triclinic C8H20AlNO [P-1, triclinic] by ML-r2SCAN+rVV10 → mean electron mass 1.4 m_e
orthorhombic Na3Ca2YbSiSb2 [Amm2, orthorhombic] by ML-r2SCAN+rVV10 → mean electron mass 0.4 m_e
tetragonal CsZrPa3N6O9 [I-4m2, tetragonal] by ML-r2SCAN+rVV10 → mean electron mass 12 m_e
rhombohedral CsRbWO4 [R-3, rhombohedral] by ML-r²SCAN → mean electron mass 0.6 m_e
cubic V2TiO4 [Fd-3m, cubic] by ML-r2SCAN+U → mean electron mass 4 m_e
monoclinic BaGe2O4 [P21/c, monoclinic] by ML-r²SCAN → mean electron mass 1.4 m_e
PaSiO4Cl [C2/m] by ML-r²SCAN → mean electron mass 27 m_e
monoclinic Na3CuZn2F9 [C2/m, monoclinic] by ML-r²SCAN → mean electron mass 12 m_e
orthorhombic Lu3Al4CrNiO13 [Pbam, orthorhombic] by ML-r2SCAN+U → mean electron mass 8 m_e
orthorhombic BaLaAuSeS2 [Cmcm, orthorhombic] by ML-r2SCAN+rVV10, without spin-orbit coupling, over all directions → mean electron mass 0.9 m_e
monoclinic SrSc2SiO6 [C2/c, monoclinic] by ML-r²SCAN → mean electron mass 3 m_e
triclinic Fr3Zr2V3Co9O28 [P-1, triclinic] by ML-r2SCAN+U → mean electron mass 19 m_e